These notes report only estimates from a machine-learned model of what the named methods would give, not calculations or measurements. Some random noise has been added.

In ML-estimated r²SCAN, the segregation energy per dopant atom associated with an interstitial tantalum atom at the interface that Si(110) forms with CaSi (CrB type) (remark: an idealized interface) is about -1.0 eV.
For the association energy (energy released on pairing) for neutral pair from neutral constituents of the complex formed by an interstitial Ta atom and a missing Zn atom (Taᵢ–V(Zn)) in cubic ZnTe (F4̄3m, no. 216), ML-estimated HSE06 yields about 3.4 eV.
This section concerns an extra tantalum atom on the monolayer in the first coordination shell of a single W vacancy in 1L-WS2, whose pair binding strength (energy by which the neutral pair lies below its separate neutral constituents) in ML-estimated HSE06 is about 7.4 eV.
The ML-estimated HSE06 functional places the pairing energy (energy released on pairing) for neutral pair from neutral constituents for vanadium at an interstitial site complexed with substitutional zirconium in C (Fd$\bar{3}$m, No. 227) at about 3.3 eV.
This section concerns an interstitial sodium atom sitting between the Lu3Si5 film and the Si(111) surface (remark: an idealized interface), whose interfacial dopant segregation energy in ML-estimated r²SCAN is -0.59 eV.
With the ML-estimated r²SCAN functional, the interface segregation energy for substitutional tellurium at the Y3Au2 (relaxed from COD 2018283)/Si(001) interface (remark: an idealized interface) works out to -2.7 eV.
The sequential binding energy (energy with which the preformed neutral cluster holds one further neutral interstitial) for the complex formed when interstitial lithium joins the vacancy-centred P4V cluster in diamond cubic Si (Fd-3m), according to ML-estimated HSE06, is about 2.9 eV.
If you need the E_bind (neutral defects, positive means attraction) for the (B_i–O_As) defect complex in zinc-blende AlAs, ML-estimated HSE06 gives about 3.04 eV.
If ML-estimated r2SCAN+rVV10 is used for α-cristobalite-structured SiO2(111) covered first with oxygen at 12.4 atoms per nm² and then with Sn(100) (remark: this method failed a lab check: a work of adhesion's change between two substrates), the resulting interfacial work of separation is about 0.4 J m⁻².
